Output of a DFT surrogate for known or invented materials (not first-principles results).

When Al12Mo (space group P21212) is calculated with ML-r2SCAN, the vibrational contribution to the free energy at 600 K is -91 meV atom⁻¹. We ran ML-r2SCAN on AlInZn4S7 (space group P63/mmc) and found that its vibrational contribution to the free energy at 600 K is -125 meV atom⁻¹. When PdV3N2 (space group P63/mmc) is calculated with ML-r2SCAN, the vibrational contribution to the free energy at 600 K is -54 meV atom⁻¹. We ran ML-r2SCAN+rVV10 on LuNaBr4 (space group Pbcn) and found that its vibrational contribution to the free energy at 600 K is -233 meV atom⁻¹. We ran ML-r2SCAN+rVV10 on VPb2AsO (space group P21/m) and found that its vibrational contribution to the free energy at 600 K is -183 meV atom⁻¹. We ran ML-r2SCAN on VZnSn (space group Immm) and found that its vibrational contribution to the free energy at 600 K is -163 meV atom⁻¹. When NH4SnI3 (space group Pnma) is calculated with ML-r2SCAN, the vibrational contribution to the free energy at 600 K is -31 meV atom⁻¹. When RhNi3Si8 (space group Pm-3m) is calculated with ML-r2SCAN, the vibrational contribution to the free energy at 600 K is -71 meV atom⁻¹. We ran ML-r2SCAN on AgBaAs (space group P-62m) and found that its vibrational contribution to the free energy at 600 K is -241 meV atom⁻¹. When MgSr3GeN4 (space group Pnna) is calculated with ML-r2SCAN, the vibrational contribution to the free energy at 600 K is -78 meV atom⁻¹. We ran ML-r2SCAN on InCuTe3Pd4 (space group Pm-3m) and found that its vibrational contribution to the free energy at 600 K is -236 meV atom⁻¹. When AlBeZnCuTe4 (space group I-4) is calculated with ML-r2SCAN, the vibrational contribution to the free energy at 600 K is -166 meV atom⁻¹.